Machine-learned estimates follow: all values approximate what the named method would give, and none is a calculation or measurement. Some random noise has been added.

The predicted complex binding energy (isolated defects minus complex) for neutral pair from neutral constituents for interstitial iron adjacent to substitutional rhenium on the silicon site (Fe_i–Re_Si) in zinc-blende GeSi (F-43m, #216, an ordered alloy), using ML-hybrid DFT (HSE06), is 2.5 eV.
For the complex formed by an Ag substitutional on Si and an interstitial Pt atom in zinc-blende SiGe (modeled as an ordered alloy), the E_bind for neutral defects (isolated defects minus complex) at the ML-hybrid DFT (HSE06) level of theory is 1.7 eV.
For an interstitial molybdenum atom bound to a vacancy decorated with one S on adjacent substitutional sites in diamond cubic Si (Fd-3m), the incremental binding energy (separate cluster and interstitial minus the combined complex, all neutral) expected from ML-hybrid DFT (HSE06) is 2.7 eV.
As for one ruthenium atom in an interstitial position attached to a complex of one vacancy and two As on adjoining lattice sites in Ge (remark: all defects neutral), the incremental interstitial binding energy with ML-hybrid DFT (HSE06) comes out at 3.1 eV.
ML-hybrid DFT (HSE06) | the (Na(i)–Na(i)) defect complex in zinc blende SiGe (F-43m, an ordered alloy) | E_bind (neutral defects, isolated defects minus complex) | 0.97 eV
Entry for the Cl–Nb complex (Cl_Ge–Nb_Ge) in Ge: ML-hybrid DFT (HSE06) binding energy (positive if they attract) (between neutral defects) = 1.88 eV.
